Predictions of a model fitted to DFT for known or invented materials (not first-principles results).

ML-optB86b-vdW run on Hf3Si2 (P4/mbm) finished: estimated bandgap energy = 0.00 eV
ML-vdW-DF-cx run on Er5Ni2Te2 (Cmcm, #63) (remark: 4f levels left out) finished: estimated bandgap energy = 0.00 eV